In what follows, the ML-estimated elastic constant C44 of GeO is taken as 31 gigapascals.